# Predictions of a model fitted to DFT for known or invented materials (not first-principles results)

Al$_{0.44}$Sc$_{0.3}$Si$_{0.26}$O$_{1.63}$ glass by ML-r²SCAN (remark: a learned potential made the glass) → formation energy E$_{f}$ -3.24 eV/atom
amorphous Mg$_{0.94}$Sc$_{0.06}$O$_{0.883}$N$_{0.098}$ by ML-r²SCAN (remark: a learned potential made the glass) → formation energy E$_{f}$ -2.49 eV/atom
amorphous (Al$_{2}$O$_{3}$)$_{0.457}$(TeO$_{2}$)$_{0.357}$(Sc$_{2}$O$_{3}$)$_{0.093}$(MgO)$_{0.093}$ by ML-r²SCAN (remark: a learned potential made the glass) → formation energy E$_{f}$ -2.74 eV/atom
amorphous Si77Ti18Sr5 oxide by ML-r²SCAN (remark: a learned potential made the glass) → formation energy E$_{f}$ -2.98 eV/atom